# Machine-learning estimates (not first-principles results)

[ML-r²SCAN] SiZrN2 (R-3m, #166): resistivity at 300 K = 37.7 μΩ cm
[ML-r2SCAN+rVV10] MoCo2Bi (P21212): predicted band gap = 0.00 eV
[ML-HSE] ordered GaAs0.5P0.5(102) (I-42d, #122), from the bulk band edges: ionization potential = 5.47 eV
[ML-r2SCAN+rVV10] Pb(111)/C-terminated Ti3AlC(111) (antiperovskite type) interface (remark: this method failed a lab check): work of separation = 1.73 J/m²
[ML-r2SCAN+rVV10] CuAl2Se4 (I-4): shear modulus = 15.9 GPa
[ML-r²SCAN] ZnCO3 (zinc carbonate) (P4122, #91), evaluated at temperature T = 300 K: isotopically pure lattice thermal conductivity = 3.7 W/(m K)
[ML-r²SCAN] Zn2Ca13(02-1) (P-1, #2): surface energy = 0.52 J/m²
[ML-HSE] K3Sb (potassium antimonide) (Fm-3m, #225), Mn substitutional on Sb (remark: further charges may be stable): transition level above valence band (0/-1) = 1.31 eV